Surrogate-model predictions

formula, symmetry, system, functional, pair binding energy (Be_i(+2) + H_i(-1) → Be_i–H_i(+1)) [eV]
HfO2, Pca21, Be interstitial paired with interstitial H, ML-HSE06, 0.92